Machine-learning estimates, not calculations

ML-estimated r2SCAN+rVV10 run on tetragonal WB(001)/trigonal Tm2O2S(0001) (remark: this method failed a lab check: work of separation) finished: separation work = 1.64 J m-2
ML-estimated r2SCAN+rVV10 run on bcc Li(110)/C40 TaGe2(10-10) finished: separation work = 2.17 J m-2
ML-estimated r2SCAN+rVV10 run on cubic K2Se(111)/orthorhombic PtF4(010) finished: separation work = 1.8 J m-2
ML-estimated r2SCAN+rVV10 run on Pm-3m Pd3Sn(111) on I41/amd YSi2(103) finished: separation work = 2.48 J m-2
ML-estimated r2SCAN+rVV10 run on Fe(110) bonded to Y2Si2O7(110) (remark: this method failed a lab check: a work of adhesion's change between two substrates) finished: ideal work of separation (W_sep) = 1.29 J m-2
ML-estimated r2SCAN+rVV10 run on cubic YZn(100)/fcc Au(110) finished: separation work = 3.77 J m-2
ML-estimated r2SCAN+rVV10 run on antiperovskite K3OI(100)/cubic Sc4C3(100) finished: separation work = 1.95 J m-2
ML-estimated r2SCAN+rVV10 run on CsCl-type YbPd(110)/cubic KMgF3(110) (remark: this method failed a lab check: work of separation) finished: separation work = 0.91 J m-2
ML-estimated r2SCAN+rVV10 run on hexagonal Hf2S(0001)/cubic BaZrO3(100) (remark: this method failed a lab check: work of separation) finished: separation work = 2.15 J m-2
ML-estimated r2SCAN+rVV10 run on hexagonal Nb4AlC3(0001)/cubic RbF(100) (remark: this method failed a lab check: work of separation) finished: separation work = 0.44 J m-2
ML-estimated r2SCAN+rVV10 run on trigonal Ni2In3(10-10)/cubic CoAl(110) finished: separation work = 2.69 J m-2
ML-estimated r2SCAN+rVV10 run on cubic CoGa(110)/trigonal CaI2(0001) (remark: this method failed a lab check: work of separation) finished: separation work = 0.25 J m-2
ML-estimated r2SCAN+rVV10 run on Ni(111) bonded to NiSi(210) (remark: this method has passed no lab check, and failed one on pairs that react) finished: ideal work of separation (W_sep) = 3.79 J m-2
ML-estimated r2SCAN+rVV10 run on fcc Al(111)/CsCl-type NdCd(100) finished: separation work = 2.23 J m-2
ML-estimated r2SCAN+rVV10 run on cubic ZrMo2(110)/orthorhombic La3TaO7(001) (remark: this method failed a lab check: work of separation) finished: separation work = 2.35 J m-2
ML-estimated r2SCAN+rVV10 run on orthorhombic BaPd(010)/hexagonal Pt2Ge(10-10) finished: separation work = 2.01 J m-2
ML-estimated r2SCAN+rVV10 run on Ibam V6Si5(010) on Pbcn W2C(010) finished: separation work = 4.8 J m-2
ML-estimated r2SCAN+rVV10 run on Pt3Sn(111) bonded to B-terminated HfB2(0001) (remark: this method has passed no lab check, and failed one on pairs that react) finished: ideal work of separation (W_sep) = 3.5 J m-2
ML-estimated r2SCAN+rVV10 run on Cu3Au(111) bonded to NiSi(011) (remark: this method has passed no lab check, and failed one on pairs that react) finished: ideal work of separation (W_sep) = 2.8 J m-2
ML-estimated r2SCAN+rVV10 run on tetragonal FePt(100)/hexagonal NiSb(10-11) finished: separation work = 3.67 J m-2
ML-estimated r2SCAN+rVV10 run on cubic ZrRu(100)/tetragonal ZnSnAs2(110) (remark: this method failed a lab check: work of separation) finished: separation work = 3.09 J m-2
ML-estimated r2SCAN+rVV10 run on I-42d CuInS2(101) on Pnma SrGd2O4(001) finished: separation work = 0.76 J m-2
ML-estimated r2SCAN+rVV10 run on orthorhombic Ba2ZnBi2(010)/orthorhombic Ag2BaSnSe4(001) finished: separation work = 0.63 J m-2
ML-estimated r2SCAN+rVV10 run on cubic SrO(100)/half-Heusler LiAlSi(100) finished: separation work = 1.55 J m-2